non-crystalline AlSiTaOx (Al:Si:Ta = 42:34:24) by ML-DFT (r2SCAN) (remark: a learned potential made the glass) -> low-frequency dielectric constant 7.5
GeSn (Sn fraction 0.0625)–HgMgSe (Hg fraction 0.4375) heterointerface on Hg₀.₅₆₂₅Mg₀.₄₃₇₅S(001) by ML-HSE06 + SOC (remark: this method failed a lab check) -> CBM of Hg₀.₄₃₇₅Mg₀.₅₆₂₅Se relative to Ge₀.₉₃₇₅Sn₀.₀₆₂₅ -0.21 eV
P42/mnm SnO2(101) on Fm-3m SrS(100) by ML-r2SCAN+rVV10 with HSE06 band edges -> VBM of SnO₂ relative to SrS -1.53 eV
amorphous SiO₂/HfO₂ stack with an oxide layer whose cations are 50% gallium and 50% niobium by ML-DFT (r2SCAN) (remark: a learned potential made the glass; this method failed a lab check; the HfO2 is largely crystalline) -> ΔVt 0.001 V
Ti [P6₃/mmc, hexagonal], Cr at infinite dilution by ML-DFT (r2SCAN) -> heat of solution ΔH_sol from the pure element 0.58 eV
CsNdTaB₃MoO₁₂ [P1̄, triclinic] by ML-DFT (r2SCAN) -> average lattice thermal conductivity κL at 300 K without isotope scattering (Boltzmann transport equation, r2SCAN) 1.33 W/mK
CdCl₂(0001) grown on InP(111)A, coincidence cell 2 by ML-r2SCAN+rVV10 with HSE06 band edges -> VBM of CdCl₂ relative to InP -4.07 eV
ML ZrNCl contacted by TiN(110) by ML-r2SCAN+rVV10 -> unrelaxed work of separation W_sep 1.18 J m⁻²